In place of calculations or measurements, all entries below give a machine-learned model's estimate of what the named method would yield. Some random noise has been added.

With exchange and correlation described by surrogate r2SCAN, the segregation energy (dopant energy at the best interface site minus that inside the semiconductor) for the tin-on-Si substitution at the plane of contact between Zr and Si(111) (remark: an idealized interface) is about -0.43 eV.
Surrogate r2SCAN predicts the solute segregation energy (energy with the dopant at its preferred interface site less that with it in the semiconductor) for beryllium on a host lattice site at the boundary between SiGe(100) and a film of LaSi2 (ThSi2 type) (remark: an idealized interface) to be -1.1 eV.
In this work, the segregation energy (dopant energy at the best interface site minus that inside the semiconductor) for an extra niobium atom between lattice sites at the interface that Si(100) forms with IrO2 (rutile type) (remark: an idealized interface) at the surrogate r2SCAN level is -1.57 eV.
The surrogate r2SCAN number for the interfacial dopant segregation energy of nitrogen on the Ge sublattice at the Ti5Ge3/Ge(100) interface (remark: an idealized interface) is -3.9 eV.
When an extra iron atom between lattice sites at the junction of Cr3Si and Si(110) (remark: an idealized interface) is treated with surrogate r2SCAN, the segregation energy is about -2.72 eV.
The value we adopt for the surrogate r2SCAN interfacial segregation energy of an extra scandium atom between lattice sites located at the Si(111)/Mg (hcp) boundary (remark: an idealized interface) is -0.5 eV.
For one titanium atom in an interstitial position at the plane of contact between a-Zr0.9Al0.1O1.95 and Si(100) (remark: an idealized interface; a learned potential made the glass), we find the surrogate r2SCAN dopant segregation energy (best interface site relative to the semiconductor interior, negative if the interface is preferred) to be -0.2 eV.
The surrogate r2SCAN value of the dopant segregation energy (best interface site relative to the semiconductor interior, negative if the interface is preferred) for the Se_Si substitutional defect in the interfacial region of Rh2Si/Si(110) (remark: an idealized interface) is -1.77 eV.
Using surrogate r2SCAN, we find that the dopant segregation energy for tin substituting for Ge at the interface between Fe (bcc) and Ge(110) (remark: an idealized interface) is -0.2 eV.
Surrogate r2SCAN dopant segregation energy for tellurium at a site normally held by Ge in the interfacial region of HfSi2/Ge(100) (remark: an idealized interface): -3.3 eV.
If you need the dopant segregation energy (best interface site relative to the semiconductor interior, negative if the interface is preferred) for an extra aluminum atom between lattice sites sitting between the LaC2 film and the Si(100) surface (remark: an idealized interface), surrogate r2SCAN gives about -2.1 eV.
The surrogate r2SCAN value of the dopant segregation energy (positive if the dopant prefers the semiconductor interior to every interface site) for phosphorus on a host lattice site sitting between the PdCu3 film and the Si(111) surface (remark: an idealized interface) is about -0.6 eV.
As for niobium at an interstitial site at the buried interface of Pt2Ge (Fe2P type)-covered Si(111) (remark: an idealized interface), the interface segregation energy (lowest-energy interface site minus semiconductor bulk site) with surrogate r2SCAN comes out at -1.7 eV.
System: a single zirconium interstitial at the plane of contact between a-Hf0.5Zr0.5O1.45N0.36 and Si(100) (remark: an idealized interface; a learned potential made the glass); functional: surrogate r2SCAN; interfacial dopant segregation energy: about -4.27 eV.
Surrogate r2SCAN best-site segregation energy for beryllium occupying one Si site at the interface between Mo3Ge and Si(100) (remark: an idealized interface): -2.3 eV.
Next is zinc substituting for Ge at the interface between Sc5Si3 (Mn5Si3 type) and Ge(100) (remark: an idealized interface), where surrogate r2SCAN puts the segregation energy per dopant atom at -1.3 eV.
In this work, the segregation energy (negative when the best interface site is more stable than a site inside the semiconductor) for ZrSi2 (C49) on SiGe(110) with the Cr_i defect at the interface (remark: an idealized interface) at the surrogate r2SCAN level is -2.12 eV.
Modelling nitrogen at a site normally held by Ge at the junction of Be and Ge(110) (remark: an idealized interface) with surrogate r2SCAN, one finds that the segregation energy (negative when the best interface site is more stable than a site inside the semiconductor) is -2.4 eV.
